Estimated by a model fitted to DFT

| Formula | Functional | Remark | W_sep [J m⁻²] |
|---|---|---|---|
| W(110) on MgB2(10−11) (aluminium diboride structure) | estimated r²SCAN+rVV10 | this method has passed no lab check, and failed one on pairs that react | 4.27 |
| CaMg₂Sb₂ (0001) on Mg₃Sb₂ (101̄1) | estimated r²SCAN+rVV10 | - | 0.95 |
| fcc Co (111) on cubic ZnS (110) | estimated r²SCAN+rVV10 | this method failed a lab check: work of separation | 1.56 |
| V₂B₃ (010) on Cr (111) | estimated r²SCAN+rVV10 | - | 5.3 |
| Pm-3m LaMg(100) on Ccce AuSn4(010) | estimated r²SCAN+rVV10 | - | 2.2 |
| TbTe (100) on MgCl₂ (0001) | estimated r²SCAN+rVV10 | this method failed a lab check: work of separation | 0.32 |
| TaNi₃ (010) on TiSi (210) | estimated r²SCAN+rVV10 | - | 4.29 |
| Pnma PtSi(011) on P42/mnm RuO2(101) | estimated r²SCAN+rVV10 | - | 2.38 |
| I41md TaP(101) on R-3m B6As(10-11) | estimated r²SCAN+rVV10 | this method failed a lab check: work of separation | 2.49 |
| YNi₂ (110) on CdAs₂O₆ (101̄0) | estimated r²SCAN+rVV10 | this method failed a lab check: work of separation | 4.01 |
| Fm-3m Mg2Si(110) on I-42m Cu2HgGeS4(110) | estimated r²SCAN+rVV10 | - | 1.44 |
| LaCuOSe (101) on BaBr₂ (001) | estimated r²SCAN+rVV10 | - | 0.57 |
| Mg (101̄1) on HfTe₃ (001) | estimated r²SCAN+rVV10 | - | 0.92 |
| Fm-3m Pt(111) on Fm-3m Co2MnGe(111) | estimated r²SCAN+rVV10 | - | 4.6 |
| I4/mcm Mo2B(211) on Fm-3m Al(100) | estimated r²SCAN+rVV10 | - | 3.78 |
| monoclinic Al₂O₃ (100) on BeTe (100) | estimated r²SCAN+rVV10 | - | 0.88 |
| TbMg (100) on HfS₃ (001) | estimated r²SCAN+rVV10 | this method failed a lab check: work of separation | 2.88 |
| HfN (100) on SnTe (100) | estimated r²SCAN+rVV10 | this method failed a lab check: work of separation | 1.53 |
| CaZn₂As₂ (101̄1) on Cu₂CdSiS₄ (010) | estimated r²SCAN+rVV10 | - | 0.49 |
| Pt₃Ge (112) on LaGaO₃ (001) | estimated r²SCAN+rVV10 | this method failed a lab check: work of separation | 1.43 |
| Fm-3m YH2(110) on P-3m1 Ag2BaS2(0001) | estimated r²SCAN+rVV10 | this method failed a lab check: work of separation | 1.58 |
| P-4m2 Ga2AsP(100) [zincblende (110)] on P42/mnm SnO2(100) | estimated r²SCAN+rVV10 | - | 1.09 |
| I4/mmm Sr3Ti2O7(001) on Pnma CaZrO3(010) | estimated r²SCAN+rVV10 | - | 2.63 |
| YbIn (110) on RuSi (110) | estimated r²SCAN+rVV10 | this method failed a lab check: work of separation | 2.85 |
| Nb₂Se (001) on cubic ZrO₂ (111) | estimated r²SCAN+rVV10 | this method failed a lab check: work of separation | 0.88 |
| ThN (100) on BaHI (001) | estimated r²SCAN+rVV10 | this method failed a lab check: work of separation | 0.41 |
| Ru (101̄1) on Mo₂B (001) | estimated r²SCAN+rVV10 | - | 6.14 |
| ScAs (100) on Cu₂CdGeTe₄ (001) | estimated r²SCAN+rVV10 | this method failed a lab check: work of separation | 0.67 |
| TiSe₂ (0001) on AlP (111)B | estimated r²SCAN+rVV10 | this method failed a lab check: work of separation | 0.19 |
| Pt (111) on Ta₃Al₂C (100) | estimated r²SCAN+rVV10 | - | 5.18 |
| C2/m TaSb2(20-1) on Cmcm HfSi2(010) | estimated r²SCAN+rVV10 | - | 2.42 |
| Au (111) on Cu₂ZnGeSe₄ (101) | estimated r²SCAN+rVV10 | this method failed a lab check: work of separation | 1.2 |